ML-r2SCAN+U gives Tl2WF6 (P2_1/c) a mean electron mass of 12 m_e. ML-r2SCAN+rVV10 gives a cobalt disilicide (111) contact to bismuth oxychloride monolayer a unrelaxed work of separation of 0.3 J/m². ML-r2SCAN+rVV10 predicts that Ca2SiS4 (Pnma) has a hole mass of 1.8 m_e. ML-HSE06 predicts that O vacancy in MgNi2O3 (Imm2) (remark: further charges may be stable) has a transition level above valence band (+1/0) of 1.7 eV. ML-r2SCAN+rVV10 gives glassy Te-Ga-Ge-Sb (28 at.% Ga, 26 at.% Ge and 12 at.% Sb, balance Te) (remark: a learned potential made the glass) a density of 5.5 g/cm³. ML-r2SCAN with HSE06's shift gives glassy boron tungsten zirconium oxide (B0.54W0.33Zr0.13O2.06) (remark: a learned potential made the glass; this method failed a lab check) a predicted Tauc gap of 4.4 eV. ML-r2SCAN gives dilute-limit Zr incorporation in columbium (P6_3/mmc) a heat of solution from its element of 0.3 eV. ML-r2SCAN predicts that a neutral vacant Na site in NaCo2B2 (I4/mmm) (Na-rich regime) has a defect formation energy of 1.3 eV. ML-HSE06 gives glassy Ga30.8Al7.4Ti2.9O50.7N8.2 (remark: a learned potential made the glass) a predicted gap with tail states of 3.7 eV. ML-r2SCAN gives a (103)-oriented surface of SrHgF4 (I4_1/a) a surface energy of 0.5 J/m2. ML-r2SCAN predicts that the (101) surface of Hf3Ni2Si4 (C2/m) has a surface energy of 1.8 J/m2. ML-r2SCAN+rVV10 predicts that a vanadium nitride (100) contact to platinum diselenide monolayer has a unrelaxed work of separation of 0.8 J/m². ML-r2SCAN+rVV10 predicts that Na2ZnU3S8 (R3m) has a mean electron mass of 4 m_e. ML-r2SCAN predicts that Hg2H13C14I7N4 (P-1) has a predicted band gap of 1.9 eV. ML-r2SCAN+rVV10 gives Ba8RhAg2 (C2/m) a shear modulus of 5 GPa. ML-r2SCAN with HSE06 band edges gives O vacancy in FeTaO4 (Pbcn) (in the growth that favours it most) (remark: further charges may be stable) a formation energy with Fermi level in mid gap of 0.1 eV. ML-r2SCAN+rVV10 with HSE06 band edges predicts that the F-43m boron nitride (110)/F-43m LuNiSb(100) heterojunction has a valence offset (film less substrate) of -3.4 eV. ML-r2SCAN+rVV10 gives BaLa4TlIn2S2 (C2/m) a plasma frequency of 2.0 eV. ML-r2SCAN+rVV10 gives a film of R-3m Bi4Se3(0001) on I-4 boron phosphate (100) (remark: this method failed a lab check) a work of separation of 0.1 J/m². ML-r2SCAN gives CaMg2Te3 (Immm) (at 300 K) an isotopically pure lattice thermal conductivity of 2.1 W/(m K). ML-r2SCAN+U, with HSE06's ε∞ gives MnGe3Si8O24 (P2) a static permittivity of 6.1. ML-r2SCAN+rVV10 gives glassy germanium tungsten lead lanthanum oxide (Ge0.66W0.21Pb0.07La0.06O2.11) (remark: a learned potential made the glass) a formation energy of -1.9 eV/atom. an ML model of a learned potential gives glassy Se-Si-As (15 at.% Si and 15 at.% As, balance Se) a density of 3.7 g/cm³. ML-HSE06 with spin–orbit coupling predicts that the junction between In0.1875Ga0.8125As0.5Sb0.5 and In0.4375Al0.5625As0.1875Sb0.8125, coherently strained to (001)-oriented InAs (remark: this method failed a lab check) has an electron barrier from the first layer into the second of 0.8 eV. ML-r2SCAN predicts that Sr6YGa(BO3)6 (R-3) has an electronic permittivity of 3.1. ML-r2SCAN gives CoFe2Cu2 (R-3m) an energy of formation of 0.0 eV/atom. ML-r2SCAN predicts that Ba16FeGe15Si16 (R3) has a predicted band gap of 0.0 eV. ML-r2SCAN+rVV10 predicts that C9H9N3O5 (P-1) has a hole mass of 9 m_e. ML-r2SCAN with HSE06 band edges predicts that a Cl dopant on a S site in orthorhombic Cu3AsS4 (in the growth environment that most promotes this defect) (remark: further charges may be stable) has a formation energy with Fermi level in mid gap of 1.0 eV. an ML model of a dielectric-dependent hybrid with spin–orbit coupling predicts that β-AlIn0.25Ga0.75O3/β-Ga2O3 on β-AlGaO3(001) (remark: this method failed a lab check) has an electron barrier from the first layer into the second of -0.5 eV. ML-HSE06 with spin–orbit coupling gives the junction between AlAs0.4375P0.5625 and Al0.25Ga0.75As, coherently strained to (110)-oriented GaAs (remark: this method failed a lab check) a hole barrier from the first layer into the second of -0.6 eV. ML-r2SCAN predicts that In2Ta4N5 (P-6m2) has a shear modulus of 105 GPa.